Machine-learning estimates, not calculations

ML-HSE06 run on β-Si3N4, complex of C at a N site and a K atom at an interstitial site finished: energy gain upon C_N(-1) + K_i(+1) → C_N–K_i(0) = 0.93 eV
estimated HSE06 run on bulk hexagonal BN, nearest-neighbour pair of O occupying one N site and the F-on-N substitution finished: binding energy (positive if they attract) (between neutral defects) = 1.39 eV
surrogate HSE06 run on Cu2O in Pn-3m, Ta_Cu-Co_i complex finished: equilibrium binding energy at mid-gap = 0.13 eV
ML-estimated HSE06 run on InGaZnO4 in P2/m, extra In atom between lattice sites adjacent to a single K interstitial, an ordered alloy finished: binding energy of the +4 complex = -0.95 eV
estimated HSE06 run on alpha-GaN, extra Cl atom between lattice sites with one Nb atom in place of a host Ga atom as its nearest neighbour finished: pair binding energy (Nb_Ga(+1) + Cl_i(-1) → Nb_Ga–Cl_i(0)) = 1.24 eV
estimated HSE06 run on rutile SnO2, N_O-Li_i pair finished: defect-pair binding energy for N_O(+5) + Li_i(+1) → N_O–Li_i(+6) = -1.06 eV
ML-estimated HSE06 run on zinc-blende InP in F-43m, O_P-Zr_In complex finished: binding energy (positive if they attract) (O_P(0) + Zr_In(+1) → O_P–Zr_In(+1)) = 0.28 eV
ML-HSE06 run on β-Ga2O3 in C2/m, Mg on Ga's site next to interstitial vanadium (V, which isn't a vacancy) finished: association energy (Mg_Ga (q = -1) + vanadium_i (q = +1) -> (Mg_Ga–vanadium_i) (q = 0), positive if bound) = 0.67 eV
ML-predicted HSE06 run on 2H-WS2 in P63/mmc, Se_S-V_W pair finished: energy released by the reaction Se_S(0) + v_W(-2) → Se_S–v_W(-2) = 0.2 eV
ML-HSE06 run on monoclinic HfO2, nearest-neighbour pair of a single N interstitial and the N_i defect finished: binding energy at E_F = mid-gap = 1.32 eV
estimated HSE06 run on 4H-SiC, nearest-neighbor pair of tantalum substituting for carbon and arsenic replacing a carbon atom finished: pair binding energy for a Fermi level at the conduction band's bottom = 0.46 eV
ML-estimated HSE06 run on θ-Al2O3 in C2/m, Fe on Al's site next to interstitial Cl finished: pair binding energy (Fe_Al(0) + Cl_i(+1) → Fe_Al–Cl_i(+1)) = 0.47 eV